Surrogate-model predictions

When vacancy-mediated Mn diffusion on the Si sublattice in Si (charge state +2) is calculated with ML-r²SCAN, the migration barrier is 1.61 eV.
When vacancy-mediated Mg diffusion on the Ag sublattice in Ag is calculated with ML-r²SCAN, the migration barrier is 0.58 eV.
When vacancy-mediated Ga diffusion on the Ti sublattice in TiC (space group #225) (rock-salt) is calculated with ML-r²SCAN, the migration barrier is 5.13 eV.
When interstitial Ru (Ru(i)) diffusion in InP (charge state 0) is calculated with ML-estimated r²SCAN, the migration barrier is 0.92 eV.
When Sn migration by the interstitial mechanism in WS2 (space group P63/mmc) (bulk 2H, charge 0) is calculated with ML-predicted HSE06, the migration barrier is 1.04 eV.
When vacancy-mediated Si diffusion on the O sublattice in SnO (space group #129) (tetragonal, charge state 0) is calculated with surrogate HSE06, the migration barrier is 1.75 eV.
When interstitial Ge (Ge(i)) diffusion in MgO (charge state +4) is calculated with surrogate HSE06, the migration barrier is 2.68 eV.
When vacancy-mediated Te diffusion on the O sublattice in Al2O3 (space group #12) (θ-phase, charge state +1) is calculated with ML-estimated r²SCAN, the migration barrier is 3.6 eV.
When Be migration by the vacancy mechanism in ZnTe (space group F-43m) (zinc-blende, on Zn's site, paired with a vacancy of Zn, charge -2) is calculated with ML-HSE06, the migration barrier is 1.44 eV.
When Re migration by the vacancy mechanism in YOF (space group R-3m) (rhombohedral, on Y's site, paired with a vacancy of Y, charge -3) is calculated with ML-r²SCAN, the migration barrier is 3.24 eV.
We ran ML-predicted HSE06 on Au migration by the interstitial mechanism in C (space group Fd-3m) (diamond-cubic, charge 0) and found that its migration barrier is 4.68 eV.
When interstitial S (S(i)) diffusion in YF3 (space group #62) (orthorhombic, charge state -2) is calculated with estimated r²SCAN, the migration barrier is 1.15 eV.
We ran ML-estimated r²SCAN on interstitial Fe (Fe(i)) diffusion in GaAs (charge state +2) and found that its migration barrier is 0.57 eV.
When Zr migration by the interstitial mechanism in BeO (space group P63mc) (wurtzite, charge +4) is calculated with ML-HSE06, the migration barrier is 2.66 eV.
When Sb migration by the interstitial mechanism in Cu2O (space group Pn-3m) (cuprite, charge +1) is calculated with surrogate r²SCAN, the migration barrier is 0.5 eV.
We ran ML-predicted r²SCAN on Cu migration by the vacancy mechanism in SiC (space group P63mc) (4H, on C's site, paired with a vacancy of C, charge -2) and found that its migration barrier is 3.76 eV.